Estimates from a network trained on simulations for materials that may not exist (not calculations).

[ML-HSE06] Np1 O6 Sr2 V1 (P-1, No. 2): electronic permittivity = 5.03
[ML-HSE06] 6H hexagonal perovskite Ba3Cr2MoO9: electronic permittivity = 5.17
[ML-r2SCAN] Ba2 Ge5 Hg6 O28 S4 (P1, No. 1): electronic permittivity by r2SCAN = 3.40
[ML-HSE06] Sr2MgTeO6 (I4/m): electronic permittivity = 3.38
[ML-r²SCAN+U and HSE06] Ca1 F6 Ni2 (P-31m, No. 162): electronic permittivity = 2.20
[ML-r2SCAN] Rb3NpO4(OH)2·3H2O (C2/c, No. 15): electronic permittivity by r2SCAN = 2.65
[ML-r²SCAN and HSE06] O6 Ru1 Sr2 Tm1 (Fm-3m, No. 225): electronic permittivity = 4.86
[ML-HSE06] Al6 Mg5 O14 (R3, No. 146): electronic permittivity = 2.91
[ML-HSE06] Ag1 As1 Sr1 (P63/mmc, No. 194): electronic permittivity = 11.7
[ML-HSE06] Ag3 C1 Cr1 Lu2 O6 (P-1, No. 2): electronic permittivity = 5.09
[ML-r2SCAN] WCoAs (F-43m): electronic permittivity by r2SCAN = 23.2
[ML-r²SCAN and r²SCAN+rVV10] Ag8 Ge1 Te6 (P1, No. 1): electronic permittivity = 13.5
[ML-HSE06] Cr2 Cu1 O4 (Ima2, No. 46): electronic permittivity = 5.48
[ML-r²SCAN+U] Al4 Co2 O9 (P-3c1, No. 165): electronic permittivity = 4.49
[ML-r²SCAN and HSE06] MgMnTe2 (Pbam): electronic permittivity = 6.04
[ML-r2SCAN] Cu2 Ge1 Mn1 S4 (P21, No. 4): electronic permittivity by r2SCAN = 8.00
[ML-r2SCAN] CdInGaSe2S2 (C2): electronic permittivity by r2SCAN = 5.97
[ML-r2SCAN] chalcopyrite BeGeN2: electronic permittivity = 4.99
[ML-r2SCAN] Lu3 O7 Sb1 (Cmcm, No. 63): electronic permittivity by r2SCAN = 4.02
[ML-r2SCAN] Ag3 Ga1 In2 Mg1 S4 Se3 (Pc, No. 7): electronic permittivity = 6.23
[ML-HSE06+D3] O1 Sb2 Se1 Te1 (P-1, No. 2): electronic permittivity = 12.1
[ML-r2SCAN] Al6SnTe10 (C2): electronic permittivity by r2SCAN = 7.58
[ML-r²SCAN+rVV10 and PBEsol+U] CdSiTe3 (C2/m): electronic permittivity = 9.9
[ML-r²SCAN+U and HSE06] LaY3Fe4O12 (P-1): electronic permittivity = 4.98